compound	symmetry	theory	linear spin-splitting coefficient of the conduction band [eV Å]
monoclinic GaAc2N3	C2/c	ML-r²SCAN + spin-orbit coupling	0.000
tetragonal RuCs3F7	P4/mbm	ML-r²SCAN + spin-orbit coupling	0.000
orthorhombic Ag2GeS3	Fdd2	ML-r²SCAN + spin-orbit coupling	0.070
monoclinic AlK3O3	C2/m	ML-r²SCAN + spin-orbit coupling	0.000